ML estimates for possibly hypothetical materials.

We ran an ML model of the study of a defect (r2SCAN+rVV10, against HSE06's band edges) on Na_i in TiS3 (P2_1/m) (remark: further charges may be stable) and found that its energy of formation of the defect with the Fermi energy at the gap centre, in the growth limit that favours it is 1.17 eV.

When the interface of β-Ga0.75Al1.25O3 with β-In0.25Al0.75GaO3 grown on β-Al0.75Ga1.25O3(001) is calculated with an ML model of a dielectric-dependent hybrid + spin-orbit coupling (remark: this method failed a lab check), the conduction-band offset (β-Al0.75In0.25GaO3 minus β-Al1.25Ga0.75O3) is -0.76 eV.

When Tl and Y on each other's sites in YTlO2F2 (P-4m2) (charge: 0) is calculated with ML-r²SCAN, the energy required to interchange two atoms on nearby lattice sites is 0.91 eV.

When the (10-10) surface of AlS3O9Br3 (P-3) is calculated with ML-r2SCAN+rVV10, the VBM depth below vacuum is 8.03 eV.

When Mg2ScZn2AgTe2S4 (R-3m) is calculated with ML-r2SCAN+rVV10 (remark: without LO-TO splitting), the highest phonon wavenumber at q = 0 (without LO–TO splitting) is 370 cm-1.

We ran ML-r²SCAN on Pt2Sn3/BP(110) and found that its interfacial energy is 1.62 J m⁻².

When 1L-SnS in contact with VSe2 is calculated with ML-r2SCAN+rVV10 with HSE06 band edges (remark: this method failed a lab check), the electron injection barrier is 1.78 eV.

When Cd2Pt3O8 (C2/m) is calculated with ML-r2SCAN+U, the hole effective mass is 2.59 m₀.

When AgIn2AsTe2 (Cc) is calculated with ML-G0W0 with spin-orbit coupling, the predicted VBM–CBM gap is 0.40 eV.

We ran ML-r²SCAN on Zr5Ge3/InAlAs2(001) and found that its interfacial energy is 0.10 J m⁻².

We ran ML-r2SCAN and r2SCAN+rVV10 on Ba8SrSb6 (R-3) and found that its ε(0) is 18.0.

When Sb_Te in K2CaCeTe4 (P2/m) (at the allowed chemical potentials that minimize its formation energy) is calculated with ML-r2SCAN+rVV10 with HSE06 band edges (remark: further charges may be stable), the energy of defect formation with the Fermi level at the gap centre is 1.10 eV.

We ran ML-r2SCAN+rVV10 on a (0001) slab of InCr2O6 (P-3m1) and found that its E_surf is 0.68 J m⁻².

When RbLaMnWO6 (P2_1) (T = 300 K) is calculated with ML-r2SCAN+U, the lattice thermal conductivity without isotope scattering is 2.38 W/(m K).

When KLaMgWO6 (Pc) is calculated with ML-r²SCAN, the predicted VBM–CBM gap is 3.66 eV.

When amorphous Hf0.44Al0.4Ca0.16OxNy (N/(N+O) = 0.45) is calculated with ML-r²SCAN (remark: a learned potential made the glass), the DC dielectric constant is 16.0.

When BaBiAsO5 (P3121) is calculated with ML-r²SCAN, the ε(0) is 14.7.

We ran ML-r²SCAN on BaCa3Hf4O12 (Pm) and found that its electronic part of the relative permittivity (εel) is 4.13.

We ran ML-r2SCAN+rVV10 with HSE06 band edges on Im-3m K(100) on C2221 Y3TaO7(010) (remark: this method failed a lab check) and found that its electron injection barrier is 0.46 eV.

We ran ML-HSE on amorphous Al71Si29 oxynitride with 39% N (remark: a learned potential made the glass) and found that its predicted bandgap with tail states is 4.10 eV.

When NiInAlO4 (P4_2/mmc) is calculated with ML-HSE06, on the structure from r2SCAN+U, the electronic part of the relative permittivity (εel) is 3.72.

We ran ML-r2SCAN+U on RbNdF4 (R-3m) and found that its shear modulus G is 27.3 GPa.

We ran ML-r²SCAN on TaCuSi (I4/mmm) and found that its formation enthalpy is -0.39 eV/atom.

When NaCd2InS4 (I-42m) is calculated with ML-r2SCAN, quasi-harmonic to first order, the mean linear thermal expansion coefficient at 300 K from r2SCAN is 5.2 ×10⁻⁶ K⁻¹.